Surrogate-model predictions

We ran ML-predicted HSE06 on a complex of a hafnium substitutional on gallium and a lithium substitutional on gallium (Hf_Ga–Li_Ga) in zinc-blende GaSb (F-43m) and found that its complex binding energy (isolated defects minus complex) for Fermi energy at the conduction band edge is 0.48 eV.

When a complex of a manganese substitutional on aluminum and a silicon substitutional on aluminum (Mn_Al–Si_Al) in theta-Al2O3 (C2/m) is calculated with ML-estimated HSE06, the complex binding energy (isolated defects minus complex) for Mn_Al′ + Si_Al′ -> (Mn_Al–Si_Al)′′ is -0.03 eV.

When Ta on Sn's site next to interstitial Cu in rutile SnO2 (P42/mnm) is calculated with ML-HSE06 (remark: shallow levels aren't counted), the (+2/+3) charge transition level above the VBM is 1.1 eV.

We ran surrogate HSE06 on a complex of an arsenic substitutional on gallium and a phosphorus substitutional on oxygen (As_Ga–P_O) in β-Ga2O3 (remark: shallow levels aren't counted) and found that its (+3/+5) charge transition level above the VBM is 1.3 eV.

When Ca on Zr's site next to In on Zr's site in monoclinic ZrO2 (P21/c) is calculated with ML-predicted HSE06 (remark: shallow levels aren't counted), the (−1/0) charge transition level above the VBM is 0.84 eV.

When a complex of a nitrogen substitutional on oxygen and a selenium substitutional on oxygen (N_O–Se_O) in low quartz (SiO2) is calculated with ML-HSE06, the complex binding energy (isolated defects minus complex) for N_O^{•} + Se_O^{••} -> (N_O–Se_O)^{•••} is 1.34 eV.

We ran ML-estimated HSE06 on a complex of a silver substitutional on aluminum and an interstitial iron atom (Ag_Al–Fe_i) in zinc-blende AlAs and found that its complex binding energy (isolated defects minus complex) for Ag_Al′′ + Fe_i^{×} -> (Ag_Al–Fe_i)′′ is 0.34 eV.

We ran ML-predicted HSE06 on a defect pair of a Cu-on-B substitution and a Be-on-B substitution in BN (F$\bar{4}$3m) (remark: shallow levels aren't counted) and found that its (−3/−2) charge transition level below the CBM is 1.65 eV.

When a complex of an yttrium substitutional on gallium and an interstitial chlorine atom (Y_Ga–Cl_i) in wurtzite GaN is calculated with ML-HSE06, the complex binding energy (isolated defects minus complex) for Y_Ga^{×} + Cl_i^{×} -> (Y_Ga–Cl_i)^{×} is 0.47 eV.

When Al on Ga's site next to interstitial K in zinc-blende GaAs (F-43m) is calculated with estimated HSE06, the complex binding energy (isolated defects minus complex) for neutral pair from neutral constituents is 0.02 eV.

We ran ML-HSE06 on a complex of a calcium substitutional on hafnium and a potassium substitutional on hafnium (Ca_Hf–K_Hf) in ferroelectric orthorhombic HfO2 and found that its complex binding energy (isolated defects minus complex) for neutral pair from neutral constituents is 1.23 eV.

We ran ML-estimated HSE06 on interstitial Be next to interstitial Li in diamond-cubic Ge (Fd-3m) and found that its complex binding energy (isolated defects minus complex) for Fermi energy at the valence band edge is -0.26 eV.

We ran ML-predicted HSE06 on a complex of a silicon substitutional on zinc and an interstitial carbon atom (Si_Zn–C_i) in zincite (ZnO) and found that its complex binding energy (isolated defects minus complex) for Si_Zn^{••} + C_i^{••} -> (Si_Zn–C_i)^{••••} is -1.8 eV.

We ran ML-estimated HSE06 on a complex of a beryllium substitutional on titanium and a sulfur substitutional on oxygen (Be_Ti–S_O) in rutile TiO2 (P42/mnm) and found that its complex binding energy (isolated defects minus complex) for neutral pair from neutral constituents is 2.94 eV.

When Mn on Al's site next to interstitial C in wurtzite AlN (P63mc) is calculated with ML-estimated HSE06 (remark: shallow levels aren't counted), the (−2/−1) charge transition level above the VBM is 4.12 eV.

We ran ML-predicted HSE06 on B on Si's site next to interstitial Mn in 4H-SiC (P63mc) and found that its complex binding energy (isolated defects minus complex) for neutral pair from neutral constituents is 3.61 eV.

We ran surrogate HSE06 on a complex of a boron substitutional on hafnium and a lanthanum substitutional on hafnium (B_Hf–La_Hf) in ordered Hf0.5Zr0.5O2 (Pc) (ordered alloy phase) (remark: shallow levels aren't counted) and found that its (−4/−2) charge transition level above the VBM is 5.47 eV.

We ran surrogate r2SCAN on I migration by the vacancy mechanism in MgO (Fm-3m) (rock-salt, on O's site, paired with a vacancy of O, charge +1) and found that its migration barrier is 4.49 eV.

When a complex of a lithium substitutional on tungsten and an interstitial lithium atom (Li_W–Li_i) in 2H-WS2 is calculated with estimated HSE06 (remark: shallow levels aren't counted), the (−2/−1) charge transition level above the VBM is 0.47 eV.

We ran ML-HSE06 on a complex of a gallium substitutional on aluminum and a manganese substitutional on lanthanum (Ga_Al–Mn_La) in rhombohedral perovskite LaAlO3 (remark: shallow levels aren't counted) and found that its (−2/−1) charge transition level above the VBM is 4.84 eV.

We ran ML-predicted HSE06 on a complex of a nitrogen substitutional on oxygen and a tin substitutional on germanium (N_O–Sn_Ge) in rutile GeO2 (P42/mnm) (remark: shallow levels aren't counted) and found that its (0/+3) charge transition level above the VBM is 0.44 eV.

When interstitial gallium diffusion in La2O3 (P-3m1) (hexagonal, 1- charge state) is calculated with ML-predicted r2SCAN, the migration barrier is 0.86 eV.

We ran ML-HSE06 on vacancy-assisted diffusion of substitutional manganese on gallium sites in GaP (F-43m) (zinc-blende, 1+ charge state) and found that its migration barrier is 2.42 eV.

When interstitial ruthenium diffusion in ordered In0.5Ga0.5As (P-4m2) (ordered zinc-blende, 2+ charge state) is calculated with ML-predicted r2SCAN, the migration barrier is 0.88 eV.